% Ho0.99Lu0.01: ML-estimated Debye temperature = 212 K
% CsC8H6OF3: ML-estimated volume per atom = 12.0 Å³/atom